Formula; Space group; System; Method; Remark; Transition level above valence band (+1/0) [eV]
Ba2OI2; Ibam; Cl incorporated on the O sublattice (Cl(O)); ML-r2SCAN with HSE06 band edges; further charges may be stable; 3.82
Bi2O3; Pccn; Br incorporated on the O sublattice (Br(O)); ML-DFT-HSE06; further charges may be stable; 2.84
Mg2SeS; P3m1; F incorporated on the S sublattice (F(S)); ML-r2SCAN with HSE06 band edges; further charges may be stable; 3.12
BaIn2O4; P21/m; La incorporated on the Ba sublattice (La(Ba)); ML-DFT-HSE06; further charges may be stable; 3.78
CaBa2N2; P-3m1; antisite Ca on the Ba sublattice (Ca(Ba)); ML-DD-RSH-CAM; further charges may be stable; 0.31
LiGaW2O8; P2/c; U incorporated on the Li sublattice (U(Li)); ML-DD-RSH-CAM; further charges may be stable; 5.04
Zn16Hf7VO32; C2/m; vanadium interstitial; ML-r2SCAN with HSE06 band edges; further charges may be stable; 2.46
Cd4BeS5; I-4; Ta incorporated on the Be sublattice (Ta(Be)); ML-DFT-HSE06; further charges may be stable; 2.54
BaMgPdPtO6; P-31m; F on O's site; ML-DFT-HSE06; further charges may be stable; 1.44
ZnPdF6; R-3; Al incorporated on the Zn sublattice (Al(Zn)); ML-r2SCAN with HSE06 band edges; further charges may be stable; 2.58
Hg2SrO3; Immm; Hg interstitial (Hg(i)); ML-r2SCAN with HSE06 band edges; further charges may be stable; 1.21
AgTl3P2Se2; P-4m2; Li interstitial (Li(i)); ML-DFT-HSE06; further charges may be stable; 0.23
Y2HgS4; Pnma; S on Hg's site; ML-DFT-HSE06; further charges may be stable; 0.86
SnAg2Se2; Pnma; interstitial Ag; ML-DFT-HSE06; further charges may be stable; 1.06
Hf3SiO8; C222; interstitial H; ML-DD-RSH-CAM; further charges may be stable; 5.48
Be2P2O7; Cm; N incorporated on the O sublattice (N(O)); ML-DFT-HSE06; further charges may be stable; 0.67
Sr6TiO8; Fm-3m; Lu incorporated on the Sr sublattice (Lu(Sr)); ML-r2SCAN with HSE06 band edges; further charges may be stable; 3.81
NaBa3BiO6; R-3c; O vacancy; ML-r2SCAN with HSE06 band edges; further charges may be stable; 1.83
Cu2CdSnS4; I-42m; Sc on Cu's site; ML-DFT-HSE06; further charges may be stable; 1.00
GaSeCl; Pnnm; antisite Se on the Cl sublattice (Se(Cl)); ML-DD-RSH-CAM; further charges may be stable; 1.58
ScIn2CrS6; R3; Cr vacancy defect (Vac(Cr)); ML-r2SCAN with HSE06 band edges; further charges may be stable; 0.89
Ag2CdSnSe3S; Cm; Y incorporated on the Cd sublattice (Y(Cd)); ML-r2SCAN+rVV10 with HSE06 band edges; further charges may be stable; 0.83
Mg3CaO4; Pm-3m; La incorporated on the Ca sublattice (La(Ca)); ML-r2SCAN with HSE06 band edges; further charges may be stable; 5.44
WO3; Pbcn; Al interstitial (Al(i)); ML-DFT-HSE06; further charges may be stable; 2.92